BaV2(P2O7)2 (P-1)
functional: ML-HSE06
estimated energy band gap: 3.26 eV

RbK3Os2O6 (P-3)
functional: ML-HSE06
estimated energy band gap: 3.05 eV

AuCu₄Te₇ (P3̄m1)
functional: ML-HSE06+D3
estimated energy band gap: 0.00 eV

K₂ZnTe₂ (Ibam)
functional: ML-HSE06
estimated energy band gap: 2.95 eV

GaSbTe (Pnma)
functional: ML-HSE06 with spin-orbit coupling
estimated energy band gap: 0.93 eV

MgIn(BO₃)₂ (Pmmm)
functional: ML-HSE06
estimated energy band gap: 0.00 eV

Hf₃Zr₂Pb₃O₂ (P3̄1c)
functional: ML-HSE06
estimated energy band gap: 0.00 eV

Sr3Mn5VO15 (P21)
functional: ML-HSE06
estimated energy band gap: 3.04 eV

Li₃PaPu₂S₆ (C2/m)
functional: ML-HSE06
estimated energy band gap: 0.00 eV

YMn₃Al₄O₁₂ (Pc)
functional: ML-HSE06
estimated energy band gap: 3.11 eV

SnAs₄Se₇ (P3̄m1)
functional: ML-DD-r2SCANH with spin-orbit coupling
estimated energy band gap: 0.44 eV

Th₃(YO₃)₄ (I4̄3d)
functional: ML-HSE06
estimated energy band gap: 5.50 eV

VO₂F (Pnma)
functional: ML-HSE06
estimated energy band gap: 3.89 eV

CdTe₇ (P3₁21)
functional: ML-HSE06
estimated energy band gap: 0.64 eV

Ta3TlNi2O7 (P42/mcm)
functional: ML-HSE06
estimated energy band gap: 0.00 eV

Mg2Al2O5 (P2/m)
functional: ML-HSE06
estimated energy band gap: 5.83 eV

Tm₂MgSe₄ (Fd3̄m)
functional: ML-HSE06
remark: 4f levels left out
estimated energy band gap: 2.26 eV

Cu₃Te₈ (R3̄)
functional: ML-HSE06
estimated energy band gap: 0.00 eV

Rb₄V₂S₆·4H₂O (P2₁/c)
functional: ML-HSE06
estimated energy band gap: 3.32 eV

Ge₁₂H₁₃B₂Ir (P1̄)
functional: ML-HSE06
estimated energy band gap: 1.67 eV

PdAg₄Au₂ (P3̄)
functional: ML-HSE06
estimated energy band gap: 0.00 eV

Zr₁₅N₁₆ (P1̄)
functional: ML-HSE06
estimated energy band gap: 0.00 eV

InZr5S8 (Cm)
functional: ML-HSE06
estimated energy band gap: 0.00 eV

Pb₂Gd₂Se₇ (Fd3̄m)
functional: ML-HSE06
estimated energy band gap: 0.00 eV

Mn₂GaBH₅Cl₅ (Pbca)
functional: ML-HSE06
estimated energy band gap: 4.95 eV

Hg₃In₂Se₅S (R3)
functional: ML-HSE06
estimated energy band gap: 0.99 eV

C₁₆H₁₄FeBi₆S₄ (P1̄)
functional: ML-HSE06
estimated energy band gap: 1.68 eV

LiMn₂O₃ (P1)
functional: ML-HSE06
estimated energy band gap: 1.73 eV

SeO₃ (Pnna)
functional: ML-HSE06
estimated energy band gap: 4.15 eV

Cs₃AlCl₆·4H₂O (Immm)
functional: ML-HSE06
estimated energy band gap: 6.39 eV

Lu₆Sc₅SiO₁₇N (Cm)
functional: ML-HSE06
estimated energy band gap: 3.99 eV

PrScO₄ (P2/c)
functional: ML-HSE06
remark: 4f levels left out
estimated energy band gap: 5.24 eV